ML estimates (not simulated directly):

GaAs0.875P0.125/Si heterojunction grown on Si(001) by ML-HSE06 with spin–orbit coupling (remark: this method failed a lab check) => conduction-band offset (second layer minus the first layer) -0.4 eV
Mg0.1875Zn0.8125O/Al0.1875Ga0.8125N heterojunction grown on GaN(10−10) by ML-HSE06 with spin–orbit coupling (remark: this method failed a lab check) => conduction-band offset (second layer minus the first layer) 0.3 eV
InAs0.1875P0.8125/Hg0.1875Cd0.8125S heterojunction grown on InP(001) by ML-HSE06 with spin–orbit coupling (remark: this method failed a lab check) => conduction-band offset (second layer minus the first layer) -0.3 eV
Al0.1875Ga0.8125N/Mg0.3125Zn0.6875O heterojunction grown on In0.125Ga0.875N(0001) by ML-HSE06 with spin–orbit coupling (remark: this method failed a lab check) => conduction-band offset (second layer minus the first layer) -0.1 eV
MgS/In0.25Al0.75As0.4375P0.5625 on InP(001) by ML-HSE06 with spin–orbit coupling (remark: this method failed a lab check) => conduction-band offset (second layer minus the first layer) -0.5 eV
InP/In0.5Al0.5As heterojunction grown on GaSb(001) by ML-HSE06 with spin–orbit coupling (remark: this method failed a lab check) => conduction-band offset (second layer minus the first layer) 0.2 eV
In0.5625Ga0.4375As/In0.625Ga0.375As heterojunction grown on In0.875Al0.125As(001) by ML-HSE06 with spin–orbit coupling (remark: this method failed a lab check) => conduction-band offset (second layer minus the first layer) 0.0 eV
AlP/In0.3125Al0.6875As on GaAs0.1875P0.8125(001) by ML-HSE06 with spin–orbit coupling (remark: this method failed a lab check) => conduction-band offset (second layer minus the first layer) 0.2 eV
In0.3125Al0.5625Ga0.125Sb/AlSb heterojunction grown on In0.25Al0.75As0.25Sb0.75(001) by ML-HSE06 with spin–orbit coupling (remark: this method failed a lab check) => conduction-band offset (second layer minus the first layer) 0.0 eV
Al0.8125Ga0.1875Sb/Hg0.1875Zn0.8125S0.5Se0.5 heterojunction grown on InP(001) by ML-HSE06 with spin–orbit coupling (remark: this method failed a lab check) => conduction-band offset (second layer minus the first layer) -0.7 eV
In0.1875Al0.8125As/In0.25Ga0.75As heterojunction grown on GaAs(110) by ML-HSE06 with spin–orbit coupling (remark: this method failed a lab check) => conduction-band offset (second layer minus the first layer) -0.3 eV
GaAs0.125P0.875/GaAs0.8125P0.1875 heterojunction grown on GaAs(001) by ML-HSE06 with spin–orbit coupling (remark: this method failed a lab check) => conduction-band offset (second layer minus the first layer) 0.0 eV